Approximate values: calculated results with some random noise added.

With the approximate HSE06 functional, the transition level ε(-/3-) measured down from the CBM for the Ge–La complex (GeZr–LaZr) in monoclinic ZrO₂ works out to about 1.25 eV.
Modelling the Hf–Y complex (HfZr–YZr) in monoclinic ZrO₂ (P2₁/c, monoclinic) with approximate HSE06, one finds that the transition level ε(0/-) measured down from the CBM is about 4.5 eV.
For the transition level ε(2-/4-) measured down from the CBM for the Si–vacancy complex (SiSc–VSc) in cubic Sc₂O₃, the approximate HSE06 value is 0.01 eV.
Result for the Al–F complex (AlHf–FO) in m-HfO₂, approximate HSE06 level, donor ionization energy (+/0): about 5.3 eV.
System: the P–vacancy complex (PSi–VC) in 3C-SiC (F-43m, cubic); functional: approximate HSE06; transition level ε(3+/2+) measured down from the CBM: 2.0 eV.
Estimated transition level ε(0/-) measured down from the CBM for C on O's site next to Ga on Si's site in α-quartz SiO2 (P3221) (remark: C_O–Ga_Si can rearrange into a lower defect) (approximate HSE06): 3.64 eV.
What does approximate HSE06 give for the transition level ε(3+/2+) measured down from the CBM of Ge on Si's site next to Si on N's site in β-Si3N4 (P63/m) (remark: Ge_Si–Si_N can rearrange into a lower defect)? 4.30 eV.
At the approximate HSE06 level, the transition level ε(0/-) measured down from the CBM for the Ba–Cu complex (Ba_Hf–Cuᵢ) in monoclinic HfO₂ is about 2.95 eV.
The approximate HSE06 data give the transition level ε(5+/4+) measured down from the CBM for the C–Li complex (C_O–Liᵢ) in monoclinic Ga₂O₃ (remark: C_O–Li_i(+5) may not be converged; the host may rearrange around C_O–Li_i(+4); the host may rearrange around C_O–Li_i(+5)) as 1.9 eV.
With approximate HSE06, the transition level ε(0/-) measured down from the CBM for the O–O complex (Oᵢ–Oᵢ) in α-quartz SiO₂ (P3₂21, trigonal) is 3.71 eV.
The transition level ε(2+/+) measured down from the CBM for the Ge–vacancy complex (GeSi–VC) in 4H-SiC, according to approximate HSE06, is about 2.1 eV.
For the transition level ε(2+/+) measured down from the CBM of N on O's site next to Sr on Hf's site in HfZrO4 (Pc, an ordered alloy), approximate HSE06 yields about 4.1 eV.
Result for the F–Ge complex (FO–GeLa) in A-type La₂O₃, approximate HSE06 level, transition level ε(2+/0) measured down from the CBM: 1.9 eV.
Approximate HSE06 | the Al–N complex (AlSi–NO) in tetragonal HfSiO₄ (I4₁/amd, tetragonal) (remark: the host may rearrange around Al_Si–N_O(+2)) | transition level ε(3+/2+) measured down from the CBM | about 4.97 eV
Within approximate HSE06, the transition level ε(2+/0) measured down from the CBM for the P–Sb complex (PGe–SbGe) in Ge comes to -0.20 eV.
For the C–C complex (CGa–CGa) in GaN, the approximate HSE06 transition level ε(3+/2+) measured down from the CBM is about 2.95 eV.
Checked the approximate HSE06 transition level ε(+/-) measured down from the CBM for the Ca–Nb complex (CaZr–NbZr) in m-ZrO₂ (remark: the host may rearrange around Ca_Zr–Nb_Zr(+1)) and got about 4.37 eV.
